Surrogate-model predictions

Task: estimate the ML-predicted HSE06 result for the Zn-Al pair (Zn_Sc–Al_Sc) in cubic Sc2O3 (space group Ia-3).
Answer: pair binding energy (Al_Sc× + Zn_Sc′′′ ⇌ (Al_Sc–Zn_Sc)′′′, energy released on pairing) 0.4 eV

Task: estimate the ML-predicted HSE06 result for a vanadium atom occupying a Si lattice site neighboring a Sb atom occupying a Si lattice site in 4H-SiC.
Answer: pair binding energy (Sb_Si• + vanadium_Si× ⇌ (Sb_Si–vanadium_Si)•, energy released on pairing) 0.11 eV